Estimates for ideal, clean interfaces

We ran surrogate r2SCAN+rVV10 on the PdSb2(110) (Pa-3)/Ir2Si(010) (Pnma) interface and found that its work of separation per unit area is 2.7 J/m².

We ran surrogate r2SCAN+rVV10 on the LaSb(100) (Fm-3m)/HfO2(001) (P42/nmc) interface (remark: this method failed a lab check: work of separation) and found that its work of separation per unit area is 0.9 J/m².

When I41/amd YSi2(001) on Pm-3m LaAlO3(100) is calculated with surrogate r2SCAN+rVV10 (remark: this method failed a lab check: work of separation), the work of separation per unit area is 1.6 J/m².

We ran surrogate r2SCAN+rVV10 on the PrCd(111) (Pm-3m)/BiOBr(001) (P4/nmm) interface (remark: this method failed a lab check: work of separation) and found that its work of separation per unit area is 1.1 J/m².

When the ZrO2(111) (Fm-3m)/4H SiC(0001)A interface is calculated with surrogate r2SCAN+rVV10, the work of separation per unit area is 3.1 J/m².

When the MoSi2(101) (I4/mmm)/V(110) (Im-3m) interface is calculated with surrogate r2SCAN+rVV10, the work of separation per unit area is 4.7 J/m².

When the Ca(100) (Fm-3m)/TbTe(100) (Fm-3m) interface is calculated with surrogate r2SCAN+rVV10, the work of separation per unit area is 0.9 J/m².

When the Sr3Ti2O7(001) (I4/mmm)/Cu2CdSnTe4(103) (I-42m) interface is calculated with surrogate r2SCAN+rVV10, the work of separation per unit area is 0.4 J/m².

When Pm-3m YMg(100) on I41/amd In2S3(001) is calculated with surrogate r2SCAN+rVV10 (remark: this method failed a lab check: work of separation), the work of separation per unit area is 3.2 J/m².

We ran surrogate r2SCAN+rVV10 on the Pt2Si(112) (I4/mmm)/RuIn3(101) (P42/mnm) interface (remark: this method failed a lab check: work of separation) and found that its work of separation per unit area is 2.7 J/m².

We ran surrogate r2SCAN+rVV10 on the Lu(10-10) (P63/mmc)/TiC(100) (Fm-3m) interface and found that its work of separation per unit area is 2.8 J/m².

When Fm-3m Co(110) on I4/mcm Ta2Ni(110) is calculated with surrogate r2SCAN+rVV10, the work of separation per unit area is 5.2 J/m².

We ran surrogate r2SCAN+rVV10 on the YSi2(10-10) (P6/mmm)/TlCl(100) (Pm-3m) interface (remark: this method failed a lab check: work of separation) and found that its work of separation per unit area is 0.3 J/m².

We ran surrogate r2SCAN+rVV10 on the LaSn3(111) (Pm-3m)/Mg2Ge(111) (Fm-3m) interface (remark: this method failed a lab check: work of separation) and found that its work of separation per unit area is 0.9 J/m².

We ran surrogate r2SCAN+rVV10 on the ZnCl2(100) (Pna21)/PbS(111) (Fm-3m) interface and found that its work of separation per unit area is 0.3 J/m².

When Fm-3m Ir(110) on P63mc BeO(11-20) is calculated with surrogate r2SCAN+rVV10 (remark: this method failed a lab check: work of separation), the work of separation per unit area is 1.1 J/m².